# ML estimates for materials that may not exist (not calculations)

Formula & Symmetry & Theory & Bulk modulus [GPa] \\
\hline
V$_3$Al$_8$B$_9$O$_{13}$ & P2$_1$/m, #11 & ML-r2SCAN & 192 \\